Surrogate-model predictions for possibly hypothetical materials (not calculations)

InSO4·H2O [P-1]; ML-r²SCAN (remark: without LO-TO splitting); highest Γ-point phonon frequency: 3668 cm-1
HfSiGe14O32 [P-4m2]; ML-r²SCAN (remark: without LO-TO splitting); highest Γ-point phonon frequency: 912 cm-1
La<sub>3</sub>TeO<sub>9</sub>Fe [P6<sub>3</sub>, No. 173]; ML-r²SCAN (remark: without LO-TO splitting); highest Γ-point phonon frequency: 738 cm-1
K<sub>3</sub>Sb (tripotassium antimonide) [Fm-3m, No. 225]; ML-r2SCAN+rVV10 (remark: without LO-TO splitting); highest Γ-point phonon frequency: 116 cm-1
Ga<sub>2</sub>GeO<sub>5</sub> [P2<sub>1</sub>, No. 4]; ML-r²SCAN (remark: without LO-TO splitting); highest Γ-point phonon frequency: 895 cm-1
ScCsTe<sub>2</sub> [P-3m1, No. 164]; ML-r2SCAN+rVV10 (remark: without LO-TO splitting); highest Γ-point phonon frequency: 234 cm-1
Be<sub>2</sub>Si<sub>2</sub>AsP<sub>3</sub> [C2, No. 5]; ML-r²SCAN (remark: without LO-TO splitting); highest Γ-point phonon frequency: 592 cm-1
SnSc<sub>2</sub>MgO<sub>6</sub> [P1, No. 1]; ML-r2SCAN+U (remark: without LO-TO splitting); highest Γ-point phonon frequency: 664 cm-1